Estimated by a model fitted to DFT

formula; functional; work of separation [J/m²]
Nb(100) on ScAl3(100); ML-predicted r2SCAN+rVV10; 3.6
NbSi2(10-11) on NdCd(111); ML-predicted r2SCAN+rVV10; 2.7